Properties predicted by machine learning for real and hypothetical materials (not simulated directly):

crystal & symmetry & functional & static relative permittivity \\
\hline
HfSnSe3 & Pnma & ML-r2SCAN and r2SCAN+rVV10 & 22.2 \\
PrB3O6 & No. 15 & ML-DFT (r2SCAN) & 8.5 \\
Al9Sb7As2 & No. 15 & ML-r2SCAN and r2SCAN+rVV10 & 11.5 \\
CaZn2InFe2Rh3O11 & P-1 & ML-r2SCAN+U and HSE06 & 12.7 \\
TiPbO3 & No. 148 & ML-r2SCANh & 21.6 \\
Cs3Rb9Mn4F28 & No. 7 & ML-r2SCAN+U and HSE06 & 6.7 \\
SnBi2S4 & No. 166 & ML-r2SCAN and r2SCAN+rVV10 & 121 \\
Lu2Mn2O7 & No. 12 & ML-hybrid DFT (HSE06) & 14.4 \\
SbP2 & No. 92 & ML-DFT (r2SCAN) & 16.2 \\
YIn2AlS6 & No. 15 & ML-DFT (r2SCAN) & 12.1 \\
BaAg2SnF8 & No. 6 & ML-DFT (r2SCAN) & 9.1 \\
MgZr4(PO4)6 & No. 155 & ML-DFT (r2SCAN) & 9.4 \\
Ba4P2O & I4mm & ML-DFT (r2SCAN) & 42.5 \\
LiAgO3F12 & No. 8 & ML-PBEsol+U & 6.9 \\
Ni2Hf3O8 & No. 12 & ML-r2SCAN and r2SCAN+rVV10 & 16.0 \\
TlTiSbO6 & No. 149 & ML-PBEsol+U & 25.0 \\
SrYAl3O7 & No. 35 & ML-DFT (r2SCAN) & 10.4 \\
LiAuF6 & No. 2 & ML-r2SCAN and HSE06 & 5.10 \\
Fr2K4Te3S12 & No. 12 & ML-r2SCANh & 9.8 \\
UCuSiO5 & No. 9 & ML-r2SCAN+U and HSE06 & 12.1 \\
Fr2HfF6 & No. 164 & ML-r2SCAN and HSE06 & 7.7 \\
Y3ScO6 & No. 42 & ML-r2SCAN+U and HSE06 & 13.1 \\
Sr2YAlS5 & No. 36 & ML-DFT (r2SCAN) & 12.0 \\
Zn4AmO(BO3)3 & No. 72 & ML-r2SCAN and HSE06 & 10.1 \\